Machine-learning estimates, not calculations

Compound	Symmetry	System	Functional	Remark	Result
baddeleyite-type HfO2	-	complex of a Cu interstitial and interstitial N	estimated HSE06	-	binding energy (positive if they attract) (Cu_i(+2) + N_i(+1) → Cu_i–N_i(+3)) -0.03 eV
zinc-blende InP	-	Sn-on-In substitution next to substitutional Cu on the In site	ML-estimated HSE06	shallow levels aren't counted	transition level above valence band (0/-1) 0.28 eV
β-Ga2O3	-	Sn-on-Ga substitution adjacent to interstitial C	ML-predicted HSE06	shallow levels aren't counted	location of ε(+3/+2) above the valence band edge 2.06 eV
2H-AlN	-	La substituting for Al beside a Ga_N substitution	ML-predicted HSE06	-	complex binding energy, Ga_N(+1) + La_Al(0) → Ga_N–La_Al(+1) 0.92 eV
diamond (C)	-	nearest-neighbor pair of Sn on the C site and Si substituting for C	ML-estimated HSE06	shallow levels aren't counted	transition level above valence band (+2/+1) 0.2 eV
ZrSiO4	-	Sb interstitial in the -1 charge state, zircon-type	ML-predicted HSE06	-	migration enthalpy 0.54 eV
TiO2	I41/amd	vacancy-mediated I diffusion, anatase, on O's site, paired with a vacancy of O, charge +1	surrogate r2SCAN	-	migration energy 2.88 eV
cubic Y2O3	Ia-3	first-neighbour pair formed by O at an interstitial site and a single Be atom replacing Y	ML-predicted HSE06	shallow levels aren't counted	transition level above valence band (0/-1) 1.64 eV
α-quartz SiO2	-	F at a site normally held by O next to As occupying one O site	ML-predicted HSE06	-	binding energy (positive if they attract) (As_O(-1) + F_O(+1) → As_O–F_O(0)) 2.75 eV
wurtzite GaN	-	Ti_Ga-Co_i pair	ML-estimated HSE06	shallow levels aren't counted	ε(+1/0) referenced to the valence band edge 3.16 eV
molybdenite (MoS2)	P63/mmc	C at an interstitial site and the Zn_Mo substitutional defect on neighbouring sites	ML-predicted HSE06	-	binding energy (positive if they attract) (Zn_Mo(-1) + C_i(+2) → Zn_Mo–C_i(+1)) 2.27 eV
NiSi	-	W on Si moving with a neighbouring V_Si, orthorhombic	surrogate r2SCAN	-	energy barrier for diffusion (excluding formation) 1.87 eV